Machine-learning estimates, not calculations

Within ML-r²SCAN+rVV10, I4/mcm Ir3Si(110) on P63/mmc NiSb(10-10) is found to have a work of separation of 3.12 J/m².
the rhombohedral NaLuS2(10-14)/spinel MgIn2S4(100) interface was studied in ML-r²SCAN+rVV10, where its work of separation equals 0.47 J/m².
Within ML-r²SCAN+rVV10, the rhombohedral Al4C3(0001)/fluorite CaF2(111) interface is found to have a work of separation of 0.42 J/m².
Within ML-r²SCAN+rVV10, the hexagonal AlB2(0001)/fluorite CaF2(111) interface (remark: this method failed a lab check: work of separation) is found to have a work of separation of 0.4 J/m².
Within ML-r²SCAN+rVV10, Pnma MoGe2(100) on P63/mmc Ti(10-11) is found to have a work of separation of 4.03 J/m².
Within ML-r²SCAN+rVV10, Fddd TiSi2(010) on I41md TaAs(001) is found to have a work of separation of 4.06 J/m².
Within ML-r²SCAN+rVV10, the cubic SrHg(110)/hexagonal LiO(11-20) interface (remark: this method failed a lab check: work of separation) is found to have a work of separation of 1.71 J/m².
Within ML-r²SCAN+rVV10, the ZrSi2-type HfGe2(001)/trigonal ThCu2P2(10-11) interface (remark: this method failed a lab check: work of separation) is found to have a work of separation of 1.57 J/m².